To the reader: each result here is what a machine-learned model estimates the named functional would give, not a calculation or measurement. Some random noise has been added.

The short answer is that the surrogate r2SCAN relaxed adhesion energy (work per area to split the interface, minimized over which surface keeps the impurity) for a film of Ta(110) on rock salt-type TiN(110) with 1/4 ML of B at the interface (remark: not checked against measurements) is 3.79 J m⁻².
For the complex formed by a substitutional Ba impurity at the Be site and a substitutional vanadium impurity at the Be site in wurtzite BeO (P6_3mc), the binding energy (positive if they attract) (between neutral defects) expected from surrogate HSE06 is 1.3 eV.
In the case of In on Si's site next to interstitial C in diamond cubic Si (Fd-3m), the Eb (neutral defects, energy cost of separating the pair) from surrogate HSE06 is about 0.89 eV.
For the pair binding energy for neutral pair from neutral constituents (positive means attraction) of Cl at a substitutional site next to Sc at a substitutional site (Cl_C–Sc_C) in cubic diamond (C), surrogate HSE06 yields 7.14 eV.
If surrogate r2SCAN is used for S-terminated 211 MAX-type Ti2SC(0001) coated with W(110), with 10.2 atoms/nm² of C at the boundary (remark: not checked against measurements), the resulting relaxed work of separation (cost per unit area of detaching the film, with the impurity on the more favourable face) is about 0.7 J m⁻².
Our surrogate r2SCAN estimate of the solute segregation energy (energy with the dopant at its preferred interface site less that with it in the semiconductor) for an interface between VSi2 and Ge(001) containing an interstitial Au atom (remark: an idealized interface) is about -3.3 eV.
For reference, the surrogate r2SCAN segregation energy per atom (most stable interface position minus a position inside the semiconductor) for one Sc atom in an interstitial position at the junction of NiSi (MnP type) and Ge(110) (remark: an idealized interface) is -2.6 eV.
Here the binding energy (positive if they attract) (between neutral defects) for the F$_\text{i}$–Sc$_\text{i}$ complex in tetragonal tin monoxide is given by surrogate HSE06 as 1.1 eV.
The surrogate r2SCAN data give the interface segregation energy (referenced to the dopant inside the semiconductor, negative if the best interface site attracts it) for one As atom in place of a host Si atom at the Cr3Si/Si(110) interface (remark: an idealized interface) as -0.7 eV.
For a system consisting of an interstitial Fe atom at the plane of contact between Re and Si(111) (remark: an idealized interface), the surrogate r2SCAN segregation energy (energy change on moving the dopant from inside the semiconductor to its most stable interface site) is about -3.1 eV.
For the complex binding energy (isolated defects minus complex) for neutral defects of the Al_i–Ta_i complex in diamond-cubic Ge (#227), surrogate HSE06 yields about 1.3 eV.
The relaxed separation work that surrogate r2SCAN+rVV10 assigns to Ag(001) on Ta-terminated 211 MAX-type Ta2AlC(0001) with 9.2 atoms/nm² of N trapped beneath the film (remark: this method has passed no lab check, and failed one on pairs that react) is about 1.3 J m⁻².
As for the complex formed when an interstitial Sc atom joins a cluster of one Mg substituted next to a vacancy in Si (remark: all defects neutral), the incremental interstitial binding energy with surrogate HSE06 comes out at about 3.2 eV.
